Surrogate-model predictions for materials that may not exist

ML-r²SCAN run on YPd3Zn9 [C2/m] finished: resistivity ρ at 300 K = 24.4 μΩ·cm
ML-r²SCAN run on B4 Ta1 Zr1 [P6/mmm] finished: resistivity ρ at 300 K = 7.3 μΩ·cm
ML-r²SCAN run on Al2 In6 Rh2 Ti1 [P1] finished: resistivity ρ at 300 K = 57 μΩ·cm
ML-GGA-PBEsol run on Ba1 Pt3 Sn8 [P2/m] finished: resistivity ρ at 300 K = 29.3 μΩ·cm
ML-GGA-PBEsol run on Cu5AgAu4 [Pmmm] finished: resistivity ρ at 300 K = 3.48 μΩ·cm
ML-r²SCAN run on Ba1 Ga1 N1 [C2/m] finished: resistivity ρ at 300 K = 60 μΩ·cm
ML-r²SCAN run on N1 Ti2 V1 [Cmmm] finished: resistivity ρ at 300 K = 23.6 μΩ·cm
ML-GGA-PBEsol run on Fe1 Ga1 Ge1 [P4/nmm] finished: resistivity ρ at 300 K = 43.5 μΩ·cm
ML-PBEsol with spin–orbit coupling run on Pd3 Sc1 [Pm-3m] finished: resistivity ρ at 300 K = 11.5 μΩ·cm
ML-r²SCAN run on ordered Mg1.5Zn2.5Ag [Cmcm] finished: resistivity ρ at 300 K = 12.4 μΩ·cm
ML-r²SCAN run on N3 Sc2 Zr1 [P-3m1] finished: resistivity ρ at 300 K = 14.2 μΩ·cm
ML-r²SCAN run on Cu1 Si2 [Fm-3m] finished: resistivity ρ at 300 K = 6.8 μΩ·cm
ML-r²SCAN run on Tc1 Ti1 [Pm-3m] finished: resistivity ρ at 300 K = 7.8 μΩ·cm
ML-r²SCAN run on Ga3 Os1 Tb1 [Pm-3m] finished: resistivity ρ at 300 K = 46.3 μΩ·cm
ML-r²SCAN run on Bi2 Co1 Zr4 [I4/mcm] finished: resistivity ρ at 300 K = 119 μΩ·cm
ML-GGA-PBEsol run on B5 Pt1 [Cmmm] finished: resistivity ρ at 300 K = 22.8 μΩ·cm